Machine-learning estimates, not calculations

{"formula": "bulk 2H-WSe2", "case": "complex of substitutional In on the W sublattice and a K interstitial", "xc": "ML-HSE06", "remark": "shallow levels aren't counted", "transition level above valence band (0/-1) [eV]": 0.28}
{"formula": "α-Al2O3", "sg": "R-3c", "case": "S_O substitutional defect with an extra Cu atom between lattice sites as its nearest neighbour", "xc": "ML-predicted HSE06", "remark": "shallow levels aren't counted", "ε(+1/-1) referenced to the valence band edge [eV]": 7.1}
{"formula": "monoclinic HfO2", "sg": "P21/c", "case": "As-on-O substitution directly beside one Cu atom in an interstitial position", "xc": "ML-predicted HSE06", "remark": "shallow levels aren't counted", "location of ε(+1/0) above the valence band edge [eV]": 2.6}
{"formula": "wurtzite GaN", "sg": "P63mc", "case": "Y_Ga-Ga_i pair", "xc": "ML-HSE06", "remark": "shallow levels aren't counted", "(+1/-1) level measured from the valence band maximum [eV]": 3.1}
{"formula": "4H-SiC", "case": "complex of substitutional S on the C sublattice and Te substituting for Si", "xc": "ML-HSE06", "remark": "shallow levels aren't counted", "+2/+1 level, VBM-referenced [eV]": 2.25}
{"formula": "rutile TiO2", "case": "C_O-Y_Ti complex", "xc": "ML-estimated HSE06", "remark": "shallow levels aren't counted", "ε(-2/-3) above the valence band maximum [eV]": 2.86}
{"formula": "α-quartz SiO2", "case": "complex of the Be_i defect and interstitial H at nearest-neighbour separation", "xc": "estimated HSE06", "remark": "shallow levels aren't counted", "position of the +3/+1 level above the VBM [eV]": 2.16}
{"formula": "wurtzite AlN", "case": "iron in place of one aluminum atom next to a N_i interstitial", "xc": "ML-estimated HSE06", "remark": "shallow levels aren't counted", "+2/+1 level relative to the VBM [eV]": 0.51}
{"formula": "zinc-blende GaAs", "case": "interstitial Cl next to interstitial Ni", "xc": "ML-predicted HSE06", "remark": "shallow levels aren't counted", "transition level for +1/0 relative to the VBM [eV]": 0.72}
{"formula": "monoclinic ZrO2", "case": "pair made of copper substituting for zirconium and vanadium at an interstitial site", "xc": "ML-HSE06", "remark": "shallow levels aren't counted", "transition level above valence band (+1/0) [eV]": 2.22}
{"formula": "CaF2", "sg": "Fm-3m", "case": "complex of boron at a calcium site and a vacant calcium site", "xc": "ML-estimated HSE06", "remark": "shallow levels aren't counted", "transition level for +2/+1 relative to the VBM [eV]": 0.8}
{"formula": "h-BN", "case": "nearest-neighbour pair of a single K interstitial and a single Ti atom replacing B", "xc": "surrogate HSE06", "remark": "shallow levels aren't counted", "location of ε(+1/0) above the valence band edge [eV]": 3.27}
{"formula": "orthorhombic Si2N2O", "case": "Te atom occupying an O site next to a missing Si atom", "xc": "ML-predicted HSE06", "remark": "shallow levels aren't counted", "+2/+1 charge-state transition energy above the VBM [eV]": 0.91}
{"formula": "tetragonal SrTiO3", "case": "Zr at a site normally held by Ti as a nearest neighbour of a single As atom replacing O", "xc": "ML-estimated HSE06", "remark": "shallow levels aren't counted", "transition level for +3/+1 relative to the VBM [eV]": 1.69}
{"formula": "β-Si3N4", "sg": "P63/m", "case": "nearest-neighbor pair of a C atom at an interstitial site and a Hf atom occupying a Si site", "xc": "surrogate HSE06", "remark": "shallow levels aren't counted", "transition level above valence band (+2/+1) [eV]": 0.95}
{"formula": "β-Ga2O3", "case": "first-neighbour pair formed by substitutional B on the Ga site and substitutional Cl on the O site", "xc": "estimated HSE06", "remark": "shallow levels aren't counted", "+2/+1 charge-state transition energy above the VBM [eV]": 0.13}
{"formula": "HfZrO4", "sg": "Pc", "case": "1NN complex of the Zr monovacancy with the V_Zr defect, an ordered alloy", "xc": "ML-predicted HSE06", "remark": "shallow levels aren't counted", "transition level for -3/-4 relative to the VBM [eV]": 2.08}
{"formula": "diamond cubic Si", "sg": "Fd-3m", "case": "single Co atom replacing Si and one Sn atom in place of a host Si atom on neighbouring sites", "xc": "ML-HSE06", "remark": "shallow levels aren't counted", "0/-1 ionization level above the VBM [eV]": 0.93}